A fitted model's guesses for materials that may not exist (not first-principles results)

RhScS3 (P21/m) by ML-r2SCAN+rVV10 shifted to the HSE06 gap => ideal solar cell efficiency for a 0.5 μm thick absorber with direct absorption only 22.7 %
tetragonal Au2BiSr2 (P4/mbm) by ML-r²SCAN => mean acoustic wave velocity 1.68 km s⁻¹
rhombohedral Au5In5Pt2Ti5Zn3 (R-3m) by ML-r²SCAN (remark: probably metallic, and in good metals electrons carry most of the heat) => minimum lattice thermal conductivity 0.595 W/(m K)
orthorhombic As2CuMg2Ni (Ibam) by ML-r²SCAN => atomisation energy per atom 3.40 eV per atom
Sr6HfO8 (Fm-3m), C on O's site by ML-r2SCAN with HSE06 band edges (remark: further charges may be stable) => charge-state transition level (0/-1) under the CBM 1.80 eV
cubic CuInPdSc (F-43m) by ML-r²SCAN => density of states at the Fermi level 0.483 per eV per atom
rhombohedral LaRu2SrTm3 (R-3m) by ML-r²SCAN => reflectivity at the bottom of the spectral dip 47.4 %
monoclinic As2CoO6 (C2/c) by ML-r2SCAN+U and HSE06 => optical birefringence 0.056